Predictions of a model fitted to DFT for materials that may not exist (not calculations)

A substitutional N dopant in Te (P3_121, No. 152) was studied in ML-r2SCAN+rVV10 with HSE06 band edges (remark: further charges may be stable), where its acceptor level (0/-) above E_v equals 0.01 eV.
Within ML-DD-RSH-CAM, a vacancy on the Te sublattice in K2HgTiTe4 (I-42m, No. 121) (remark: further charges may be stable) is found to have an acceptor level (0/-) above E_v of 1.53 eV.
Within ML-r2SCAN with HSE06 band edges, a F substitutional on Se in Na2BeGeSe4 (I-4, No. 82) (remark: further charges may be stable) is found to have an acceptor level (0/-) above E_v of 1.42 eV.
Within ML-r2SCAN with HSE06 band edges, interstitial N in InAu3N4 (Cm) (remark: further charges may be stable) is found to have an acceptor level (0/-) above E_v of 1.02 eV.
Within ML-DD-RSH-CAM, a N substitutional on Y in CaY2Te4 (Fd-3m, No. 227) (remark: further charges may be stable) is found to have an acceptor level (0/-) above E_v of 1.25 eV.
Within ML-r2SCAN with HSE06 band edges, interstitial Tm in TmOF (R-3m) (remark: further charges may be stable; 4f levels left out) is found to have an acceptor level (0/-) above E_v of 6.15 eV.
Within ML-r2SCAN+rVV10 with HSE06 band edges, Nb on Mo's site in Mo2SeS3 (P3m1) (remark: further charges may be stable) is found to have an acceptor level (0/-) above E_v of 0.07 eV.
A Li substitutional on Be in Zn3BeTe4 (P-43m, No. 215) was studied in ML-r2SCAN+rVV10 with HSE06 band edges (remark: further charges may be stable), where its acceptor level (0/-) above E_v equals 0.09 eV.